Bi4 Te9 [#29], substitutional O on the Te site, in the growth that favours it most by ML-r2SCAN+rVV10 with HSE06 band edges (remark: further charges may be stable) => energy of defect formation with the Fermi level at the gap centre 1.43 eV
amorphous Lu84Ba16 oxide by ML-r2SCAN+rVV10 (remark: a learned potential made the glass) => Young's modulus of elasticity 95 GPa
Ca1 Fe3 O13 P3 [#11] by ML-r2SCAN+U and HSE06 => εs 10.5
Hf1 Nb15 [#65], Nb_Hf–Hf_Nb double antisite, charge: 0 by ML-r2SCAN meta-GGA => formation energy of a close antisite pair -0.08 eV
C2/m Pt3Si(10-1) on F-43m BN(110) by ML-r2SCAN+rVV10 with HSE06 band edges (remark: this method failed a lab check) => electron Schottky barrier 3.11 eV
Y2ZnSe4 [Fd-3m], Zr on Y's site by ML-DD-RSH-CAM (remark: further charges may be stable) => (+1/0) donor level above the valence band 1.61 eV
Ag2FeBO4 [I-4] by ML-r2SCAN meta-GGA => isotopically pure average lattice thermal conductivity at 300 K (r2SCAN, BTE) 1.51 W/(m·K)
TaB contact on Si (100), with H segregated at the interface by ML-r2SCAN with HSE06 band edges (remark: this method failed a lab check) => electron Schottky barrier 0.47 eV